# Approximate values from a learned model for known or invented materials

When AuCeCsTe3 [P-1] is calculated with ML-r2SCAN+rVV10, the average electron effective mass is 32 m_0. When a (112)-oriented surface of Ga2Au2Th [P4/nmm] is calculated with ML-r2SCAN, the γ_surf is 1.16 J/m2. When LuCoO3 [Pnma] is calculated with ML-r2SCAN, the hole mass is 7.2 m_0. We ran ML-r2SCAN+rVV10 on Fm-3m DyH2 (111)/R-3m GaGeTe (0001), coincidence cell 2 (remark: this method failed a lab check) and found that its work of separation W_sep is 0.62 J/m2. We ran ML-DD-r2SCANH with spin-orbit coupling on Ca4O7 [P-1] and found that its predicted energy band gap is 6.77 eV. We ran ML-r2SCAN on BiNpAc2Na3FrS8 [C2/m] and found that its average electron effective mass is 0.99 m_0. We ran ML-r2SCAN on SnCu2TeS2 [Imm2] and found that its static dielectric constant ε_0 is 15.0. We ran ML-HSE06 on a learned potential's paths on vacancy-mediated aluminum self-diffusion in ordered AlSb0.125As0.875 [F-43m] (ion charge: 3, path: the easiest) and found that its migration energy barrier is 1.96 eV. We ran ML-r2SCAN on one arsenic and one ruthenium atom with their lattice sites swapped in GeRu2As2 [I4/mmm] (charge: 0) and found that its close anti-site pair energy is 3.34 eV. We ran ML-r2SCAN on Ca3Sr2Cd3 [Pmmn] and found that its ΔH_f is -0.25 eV per atom. When a dilute Ti solute in Cu [Fm-3m] is calculated with ML-r2SCAN, the dissolution energy from the elemental solute is 0.26 eV. We ran ML-HSE06 on AgMn3ScZr4Se13 [Imma] and found that its predicted energy band gap is 0.57 eV. When Tb2SnS4 [P2/m] is calculated with ML-r2SCAN+rVV10, the K_0 is 55 GPa. We ran ML-r2SCAN+rVV10 on Fm-3m TiC (100)/P-42_1m BaSe3 (100) (remark: this method failed a lab check) and found that its work of separation W_sep is 0.71 J/m2. We ran ML-r2SCAN+rVV10 on AlInZn3Se6 [R3] and found that its average electron effective mass is 0.184 m_0. When RuCa6Te2 [P-62m] is calculated with ML-r2SCAN, the bulk resistivity at room temperature is 102 μΩ cm.